These calculated values have been blurred a little, so none is exact.

When Cd(0001) on N-terminated TaN(10−12) (tungsten carbide type) is treated with approximate r²SCAN+rVV10, the reversible work per unit area to separate the interface into two free surfaces is 0.4 J m⁻².
Within the approximate PBE0 approximation, the complex binding energy (isolated defects minus complex) for Ta_Hf⁺ + Zr_Hf⁰ → (Ta_Hf-Zr_Hf)⁺ for Ta incorporated on the Hf sublattice neighboring Zr incorporated on the Hf sublattice in o-hafnium oxide (Pca21, orthorhombic) takes the value about -0.04 eV.
The entry for monolayer arsenene on ZrSiS records the approximate r²SCAN+rVV10 unrelaxed work of separation W_sep as 0.37 J m⁻².
Approximate HSE complex binding energy (isolated defects minus complex) for neutral pair from neutral constituents for an As antisite on the Ga site neighboring B incorporated on the Ga sublattice in gallium arsenide: 0.52 eV.
Estimated segregation energy from bulk AlAs for interfacial As-site O in the AlAs/GaAs(001) heterostructure (1.56 x 10^14 cm^-2) (remark: a nearly equal site gives another shift) (approximate HSE): about -0.02 eV.
For Fe on Ga's site next to In on Ga's site in β-Ga2O3 (C2/m), we find the approximate PBE0 complex binding energy (isolated defects minus complex) for Fe_Ga⁻ + In_Ga⁰ → (Fe_Ga-In_Ga)⁻ to be -0.4 eV.
Approximate r²SCAN metastable trap level E_t − E_v (0/-) for Ge on Si's site next to interstitial H in beta-Si3N4 (P63/m): 1.9 eV.
In the approximate HSE description of Mg incorporated on the Ti sublattice in rutile (titanium dioxide) (remark: sensitive to the host's soft mode), the metastable trap level E_t − E_v (-/2-) is 0.24 eV.
Question: For an IrSi/Si(100) Schottky junction, with interfacial In (remark: this method failed its lab check), what is the E_F − E_v at the interface in approximate r²SCAN with HSE06 band edges? Answer: about 0.7 eV.
The approximate r²SCAN number for the barrier to long-range migration in three dimensions of H migration by the interstitial mechanism in ZrO2 (P42/nmc, tetragonal, charge +1) is 0.30 eV.
